Estimates from a network trained on simulations for possibly hypothetical materials (not first-principles results).

- Rh/ZnO (10-10) interface: ML-r²SCAN interfacial energy 2.13 J/m²
- Cl6GaHgPa in P-31c: ML-r2SCAN+rVV10 hole effective mass 2.34 m₀
- C22H16Cd3N30S6 in P-1: ML-r2SCAN+rVV10 (remark: without LO-TO splitting) highest-frequency Γ mode without LO–TO splitting 3377 cm-1
- amorphous Nb73Si27 oxide: ML-r2SCAN+rVV10 (remark: a learned potential made the glass) Young's modulus of elasticity 61 GPa